Output of a DFT surrogate for known or invented materials (not calculations):

[ML-r2SCAN] BaRu₃Mg₂ intermetallic [P6/mmm, hexagonal]: absorptive part of the interband relative permittivity at 1 eV = 28
[ML-r2SCAN shifted to the HSE06 gap] NaGd(SeO₄)₂ [P2₁/m, monoclinic]: optical birefringence at 589 nm = 0.06
[ML-r2SCAN] Ba₂SbAuBr₆F₆ [P1̄, triclinic]: estimated min. direct gap = 1.3 eV
[ML-r2SCAN+U] Ba₆HfFe₂UO₁₄ [P4, tetragonal]: saturation magnetisation μ_0M_s = 0.01 T
[ML-r2SCAN] SrSnCO5 [C2/c]: estimated direct band gap with SOC = 3.7 eV
[ML-r2SCAN] niobium aluminum carbide (Nb₃Al₃C) [Cmcm, orthorhombic]: absorptive part of the interband relative permittivity at 0.5 eV = 49
[ML-r2SCAN+rVV10] CuInO(AsO₄) [Pnma, orthorhombic]: cohesive energy = 4.4 eV atom⁻¹
[ML-r2SCAN] silver copper cobalt sulfide (Ag₂Cu₄Co₂S₅) [I4/mmm, tetragonal]: magnitude of the spin polarization at the Fermi level = 0 %